Please note that all values here are machine-learned estimates of the indicated method's results, not actual calculations or measurements. Some random noise has been added.

Applied to substitutional P at an interface site in the Mo3Si/Ge(110) stack (remark: an idealized interface), surrogate r2SCAN gives the segregation energy per atom (most stable interface position minus a position inside the semiconductor) as -1.49 eV.
In this work, the segregation energy per dopant atom for the Cr interstitial at an interface site in the Ni/SiGe(110) stack (remark: an idealized interface) at the surrogate r2SCAN level is about -1.21 eV.
Within surrogate r2SCAN, the interface segregation energy (lowest-energy interface site minus semiconductor bulk site) for the GdSi/Ge(001) heterointerface hosting an interstitial F atom (remark: an idealized interface) comes to -3.74 eV.
In the case of In substituting for Si sitting between the Sn film and the SiGe(110) surface (remark: an idealized interface), the bulk-to-interface transfer energy (dopant energy at the best interface site minus that in the semiconductor) from surrogate r2SCAN is -1.10 eV.
For substitutional As at the interface of PdGe on Si(001) (remark: an idealized interface), the segregation energy (energy change on moving the dopant from inside the semiconductor to its most stable interface site) expected from surrogate r2SCAN is -0.29 eV.
